amorphous Sr0.7Ge0.3O1.15 on GaN
functional: ML-r2SCAN with hybrid band edges
remark: a learned potential made the glass; this method failed a lab check
CBO (insulator relative to the semiconductor): 1.33 eV

tetragonal Al<sub>2</sub>ErS<sub>4</sub> [P4/nnc, tetragonal], sulfur vacancy
functional: ML-DD-RSH-CAM
remark: further charges may be stable; 4f levels left out
charge-state transition level (0/−1) referenced to the VBM: 2.77 eV

orthorhombic SnK<sub>2</sub>O<sub>2</sub>Se [Cmcm, orthorhombic]
functional: ML-DFT-HSE06
estimated VBM–CBM gap: 2.95 eV

monoclinic Li<sub>4</sub>FeCuSiPbO<sub>8</sub> [C2, monoclinic]
functional: ML-DFT-r2SCAN
effective mass of electrons: 1.14 m₀

tetragonal Ga<sub>5</sub>Pd(100) slab [I4/mcm, tetragonal]
functional: ML-RPBE
*OH adsorption energy ΔE from RPBE: -0.18 eV

monoclinic In<sub>3</sub>VK<sub>2</sub>PO<sub>10</sub> [P2<sub>1</sub>/c, monoclinic]
functional: ML-r2SCAN, quasi-harmonic to first order
mean linear thermal expansion coefficient at 300 K from r2SCAN: 9.9 ppm/K

Li2PbSiO4 [Amm2]
functional: ML-DFT-r2SCAN
remark: without LO-TO splitting
highest Γ-point phonon frequency: 932 cm⁻¹

orthorhombic TcReC<sub>4</sub> [Pmmn, orthorhombic]
functional: ML-DFT-r2SCAN
bulk elastic modulus: 367 GPa